crystal; theory; remark; static dielectric constant
amorphous silicon germanium sodium oxide (Ge/(Si+Ge+Na) = 0.23, Na/(Si+Ge+Na) = 0.18); ML-DFT (r2SCAN); a learned potential made the glass; 5.3
amorphous Sc–C–N–H (64 at.% Sc, 9 at.% C, 18 at.% N and 9 at.% H, 2.272 g/cm3); ML-DFT (r2SCAN); a learned potential made the glass; 16
amorphous N56Te25K11Mg8 oxide; ML-DFT (r2SCAN); a learned potential made the glass; 11
amorphous tin zinc germanium oxide (Zn/(Sn+Zn+Ge) = 0.37, Ge/(Sn+Zn+Ge) = 0.09); ML-DFT (r2SCAN); a learned potential made the glass; 14
amorphous Al54Si46 oxynitride with 30% N; ML-DFT (r2SCAN); a learned potential made the glass; 8
amorphous Ge–As–S (59 at.% Ge, 17 at.% As and 24 at.% S); ML-DFT (r2SCAN); a learned potential made the glass; 21
amorphous Mg65Al35 oxynitride with 51% N; ML-DFT (r2SCAN); a learned potential made the glass; 11
amorphous silicon zirconium germanium aluminum oxide (Zr/(Si+Zr+Ge+Al) = 0.2, Ge/(Si+Zr+Ge+Al) = 0.16, Al/(Si+Zr+Ge+Al) = 0.13); ML-DFT (r2SCAN); a learned potential made the glass; 6.6
amorphous B62Al32Si6 oxide; ML-DFT (r2SCAN); a learned potential made the glass; 4.6
amorphous Sn/In-doped ZnO (8 cation % Sn and 8 cation % In); ML-DFT (r2SCAN); a learned potential made the glass; 13
amorphous Al53Si47 oxynitride with 32% N; ML-DFT (r2SCAN); a learned potential made the glass; 8
amorphous In–Ge–Te (9 at.% In, 21 at.% Ge and 70 at.% Te); ML-DFT (r2SCAN); a learned potential made the glass; 28
amorphous TiAlON (25.2 at.% Ti, 14.8 at.% Al, 34.8 at.% O and 25.2 at.% N); ML-DFT (r2SCAN); a learned potential made the glass; 24
amorphous lanthanum scandium oxide (La0.52Sc0.48O1.5); ML-DFT (r2SCAN); a learned potential made the glass; 24
amorphous In–Ag–As–Se (14 at.% In, 2 at.% Ag, 18 at.% As and 66 at.% Se); ML-DFT (r2SCAN); a learned potential made the glass; 15
amorphous Al67Hf33 oxynitride with 49% N; ML-DFT (r2SCAN); a learned potential made the glass; 14